README: all listed values are machine-learned estimates of what the stated method would give and should not be cited as calculations or measurements. Some random noise has been added.

[ML-HSE06] The binding energy E$_b$ (energy cost of separating the pair) for neutral pair from neutral constituents for the complex formed by the carbon interstitial and palladium incorporated on the zirconium sublattice in monoclinic zirconium dioxide (P2$_1$/c) is 3.78 eV.
For the pair binding energy (neutral pair from neutral constituents, > 0 is attractive) of the N$_{\mathrm{O}}$–As$_{\mathrm{Ce}}$ center in ceria (CeO$_2$), ML-HSE06 yields about 2.25 eV.
For a system consisting of a pair made of vanadium replacing lanthanum and an interstitial vanadium atom in rhombohedral perovskite lanthanum aluminate, the ML-HSE06 Eb for neutral defects (positive if bound) is 5.24 eV.
Turning to a substitutional Sn impurity at the W site neighboring a vacant W site in 2H-tungsten disulfide, the ML-HSE06 binding energy of the complex (neutral defects, energy cost of separating the pair) amounts to 0.53 eV.
For Ti_i-H_As in zincblende BAs, the E_bind for neutral defects (positive if bound) expected from ML-HSE06 is 3.6 eV.
The ML-HSE06 binding energy (drop in energy from two distant neutral defects to one neutral pair) for the first-neighbour pair formed by a single Ti adatom and one Na atom adsorbed on the sheet in ML MoS₂ is 2.2 eV.
The ML-HSE06 prediction for the association energy for neutral pair from neutral constituents (positive if bound) of the complex formed by P at the Se position and interstitial C (P_Se–C_i) in 2H-WSe2 is 1.2 eV.
Q: What is the ML-HSE06 pair binding energy (positive = bound) for neutral defects for the complex formed by a substitutional Re atom and a Co interstitial defect (Re(C)–Co(i)) in diamond (C)? A: 5.5 eV.
If ML-HSE06 is used for a pair made of a Hf substitutional on W and a Se monovacancy (HfW–VSe) in 2H-tungsten diselenide (P6$_{3}$/mmc), the resulting pair binding energy for neutral defects (energy cost of separating the pair) is 0.4 eV.
ML-HSE06 binding energy (positive if they attract) (between neutral defects) for P on O's site next to interstitial Hf in rhombohedral LaAlO3 (R-3c): 5.5 eV.
Density functional theory with ML-HSE06 puts the association energy (isolated defects minus complex) for neutral defects for the (Bi_N–Br_N) defect complex in alpha-gallium nitride at about -0.1 eV.
